Estimated by a model fitted to DFT

trigonal ZrS2 (0001) on chalcopyrite AgGaTe2 (101) was studied in surrogate r²SCAN+rVV10, where its interface separation energy equals 0.2 J/m².
tetragonal Mo3B2 (100) on bcc Ra (110) was studied in surrogate r²SCAN+rVV10, where its interface separation energy equals 1.7 J/m².
Within surrogate r²SCAN+rVV10, P41212 SiO2(001) on P42/mnm MnF2(100) is found to have an interface separation energy of 1.6 J/m².
Pm-3m Sc3InN(110) on P63/mmc WS2(0001) was studied in surrogate r²SCAN+rVV10 (remark: this method failed a lab check: work of separation), where its interface separation energy equals 1.2 J/m².